YCu4Au [F-43m]
functional: ML-DFT-r2SCAN
plasma frequency: 3.78 eV

Sn4AuInN2 [C2/m]
functional: ML-DFT-r2SCAN
plasma frequency: 4.28 eV

MgAg3Al [P4/mmm]
functional: ML-r²SCAN, from the Fermi surface
mean plasma frequency: 7.46 eV

Ca8InSn8Au17 [Imm2]
functional: ML-DFT-r2SCAN
plasma frequency: 3.48 eV